Estimates, from a fitted model

For each compound: ML-estimated fundamental band gap [electron volts]; ML-estimated modulus of elasticity [GPa]
InSnAsS 0.60, 51
TlTe₀.₃₉Ge₀.₆₁Br₃ 2.0, 20
Tl₄Si₃B₆O₁₇ [Cc] 4.6, 90
Ba₀.₃₈Eu₀.₆₂TiO₃ 2.1, 230
Cd₀.₃₂Sr₀.₆₈O 3.4, 140
Ag₂Tl₂GeS₄ 2.1, 30
Ni₀.₉₆Mg₀.₀₄PdO₃ 1.4, 200
Cs2Zn2.95Cd0.05Se4 3.1, 37
Ca2Ti5P3O18 3.3, 150
AgIn₂KSe₄ 1.5, 31
Zn₂Ba₃O₅ 4.0, 100
ScCdPSe 1.7, 79
Rb3Sb0.5Bi1.5Cl9 2.8, 20
Cs3.22Rb0.78HgSe4HO0.5 1.8, 18
Bi₂BeK₂Se₅ 1.2, 34
BiKSi₂Se₆ [P2₁] 1.6, 31
V₂Nb₂CaO₁₁ 2.2, 100
Cd₀.₉₄Ag₀.₀₆O 2.3, 110
Ba₀.₉₆La₀.₀₄BiClO₂ [Cmcm] 3.6, 52
Sb1.8Ta1.2S5 1.3, 48
Ti₂Ba₃O₅F₄ 3.6, 100
Na₂TeW₃O₁₂ 3.6, 70
CdLuO₃ 3.4, 140
CdS0.9Se0.1 2.3, 48
Al₀.₁₂Ga₀.₇As₀.₈₈P₀.₃ 1.3, 100
Cd₃Te₂I₂ 2.4, 25
K₃CeAs₀.₇₅P₁.₂₅S₈ 2.4, 28
Na₂Cd₃Se₄O₁₁.₈S₀.₂ 4.7, 52
ordered Ga₀.₈₇₅Al₀.₁₂₅P [F-43m] 2.3, 130
K₀.₆Tl₀.₄Se 1.5, 26
STaN₂ 1.4, 140
GaMnNaSi₃Se₉ 2.6, 39